# Surrogate-model predictions for real and hypothetical materials (not calculations)

| formula | symmetry | functional | valence-band spin-splitting coefficient α [eV Å] |
|---|---|---|---|
| InCdK4I6Br | P-1, No. 2 | ML-r2SCAN + SOC | 0.0000 |
| AgCs2I3 | Cc, No. 9 | ML-r2SCAN + SOC | 0.0890 |
| Dy2SmK3S6 | Pmmm, No. 47 | ML-r2SCAN + SOC | 0.0000 |
| InScF4 | C2/c, No. 15 | ML-r2SCAN + SOC | 0.0000 |
| La2SF4 | P4_2/mnm, No. 136 | ML-r2SCAN + SOC | 0.0000 |
| (F2H6)(C2O2F8) | P-1, No. 2 | ML-r2SCAN + SOC | 0.0000 |
| TaNa6CsO6 | R-3m, No. 166 | ML-r2SCAN + SOC | 0.0000 |
| CsKZnTeP2Pt | P21/c | ML-r2SCAN + SOC | 0.0000 |
| CsPSe2S | Immm, No. 71 | ML-r2SCAN + SOC | 0.0000 |
| FrAt2 | C2/m | ML-r2SCAN + SOC | 0.0000 |
| PuH8C14O6 | C2/m, No. 12 | ML-r2SCAN + SOC | 0.0000 |
| CaSb4 | P41212 | ML-r2SCAN + SOC | 0.2740 |
| Rb3B6O10Br | R3m, No. 160 | ML-r2SCAN + SOC | 0.1034 |
| CsNa4I5 | Immm | ML-r2SCAN + SOC | 0.0000 |
| C14H18Br4O2 | P-1, No. 2 | ML-r2SCAN + SOC | 0.0000 |
| Al6Be2O11 | P-1, No. 2 | ML-r2SCAN + SOC | 0.0000 |
| C3H5RbN4O3S | P21/c | ML-r2SCAN + SOC | 0.0000 |
| La3NaGeS7 | P6_3, No. 173 | ML-r2SCAN + SOC | 0.1122 |
| C10H17N3InO2 | P-1, No. 2 | ML-r2SCAN + SOC | 0.0000 |
| LiCuF3 | Immm | ML-r2SCAN + SOC | 0.0000 |
| GaCrI2Cl2 | C2, No. 5 | ML-r2SCAN + SOC | 0.1785 |
| Ag2HgPdF6 | I4/mmm | ML-r2SCAN + SOC | 0.0000 |
| SrCaHgSb2 | Cmc21 | ML-r2SCAN + SOC | 0.5713 |
| Sr3CaH8C16O16 | P-1 | ML-r2SCAN + SOC | 0.0000 |
| Hf2GeSiO8 | C2/m, No. 12 | ML-r2SCAN + SOC | 0.0000 |
| CdZn2Ta2Ba3O11 | P2_1/c, No. 14 | ML-r2SCAN + SOC | 0.0000 |
| PtNdF7 | P6_3/m, No. 176 | ML-r2SCAN + SOC | 0.0000 |
| LuOAt | P4/nmm, No. 129 | ML-r2SCAN + SOC | 0.0000 |
| TcV6Ca18O50 | P-1, No. 2 | ML-r2SCAN + SOC | 0.0000 |
| LuSI | Pmmn | ML-r2SCAN + SOC | 0.0000 |
| Rb2YInCl6 | R-3 | ML-r2SCAN + SOC | 0.0000 |
| gadolinium pyrosilicate (Gd2Si2O7) | P2_1/c, No. 14 | ML-r2SCAN + SOC | 0.0000 |